Machine-learning estimates for known or invented materials.

SrWSiN₄ (P6₃); ML-r2SCAN; effective mass (holes): 2.51 m₀
MgAl₂SiN₄ (Pnma); ML-r2SCAN; effective mass (holes): 1.97 m₀
C₁₆H₁₂N₈S₂ (Fm3̄m); ML-r2SCAN+rVV10; effective mass (holes): 5.5 m₀
Ag₂HgSiTeS₃ (Cm); ML-HSE06 with spin-orbit coupling where it matters, averaged at 300 K, over all directions; average effective mass of holes with the HSE06 hybrid functional: 0.76 m₀
Cs2AgYI6 (Fm-3m); ML-r2SCAN+rVV10; effective mass (holes): 0.78 m₀
Ge₂S₆Br₁₀Cl₃ (P1̄); ML-r2SCAN+rVV10; effective mass (holes): 7.1 m₀
CuInGaO₄ (P2₁/m); ML-r2SCAN; effective mass (holes): 4.1 m₀
TiSnCl₆ (R3); ML-r2SCAN+rVV10; effective mass (holes): 1.48 m₀
Sr₂SiO₄ (Pnma); ML-r2SCAN; effective mass (holes): 3.4 m₀
Rb₂TeBr₄ (I4/mmm); ML-r2SCAN+rVV10; effective mass (holes): 7.5 m₀
NaAlTeO₅ (C2/c); ML-r2SCAN; effective mass (holes): 3.10 m₀
HfHSBr (R3m); ML-r2SCAN+rVV10; effective mass (holes): 0.91 m₀